Note: every value here is a machine-learned estimate of the named method's result; none was calculated or measured. Some random noise has been added.

The ML-r2SCAN value of the segregation energy (best interface site versus semiconductor bulk, negative values favour pile-up) for the Nb₅Si₃/SiGe (001) heterointerface hosting the zinc-on-Si substitution (remark: an idealized interface) is -1.2 eV.
The ML-HSE06 data give the binding energy Eb (positive means attraction) for neutral defects for the V_Al–Clᵢ complex in wurtzite aluminium nitride as 6.0 eV.
The table lists the ML-HSE06 stepwise interstitial binding energy for an interstitial silver atom attached to a vacant site bordered by two Bi in substitutional positions in Si (remark: all defects neutral) as about 2.9 eV.
Question: For interstitial vanadium next to substitutional W in α-Ge, what is the Eb for neutral pair from neutral constituents (> 0 is attractive) in ML-HSE06? Answer: 2.7 eV.
If ML-HSE06 is used for a pair made of substitutional Ca on the Ga site and substitutional Si on the Sb site in GaSb, the resulting binding energy (positive if bound) for neutral defects is about 0.04 eV.
For O-site H next to O-site P in cubic Sc2O3 (No. 206), the binding energy of the complex (neutral defects, energy cost of separating the pair) expected from ML-HSE06 is about 0.5 eV.
Within ML-r2SCAN, the relaxed separation work (lower of the values for leaving the impurity on the film or on the substrate) for the Pd (111)/PdCoO₂ (011̄2) interface with sulfur at 0.62 monolayer coverage (remark: not checked against measurements) comes to 0.8 J m-2.
In the case of a complex of an interstitial nickel atom and arsenic on a lattice site in Si-I, the pair binding energy (positive = bound) for neutral pair from neutral constituents from ML-HSE06 is about 0.6 eV.
[ML-r2SCAN] The best-site segregation energy (interface minus semiconductor interior) for substitutional arsenic on the Si site at the interface of La₄Rh₃ (relaxed from COD 1541074) on Si (111) (remark: an idealized interface) is about -1.1 eV.
Modelling the gold interstitial trapped by the vacancy-centred As4V cluster in α-germanium (remark: all defects neutral) with ML-HSE06, one finds that the interstitial-to-cluster binding energy is 3.2 eV.
Based on ML-r2SCAN, the best-site segregation energy for interstitial iron sitting between the Pt film and the Si (001) surface (remark: an idealized interface) is estimated at -1.8 eV.
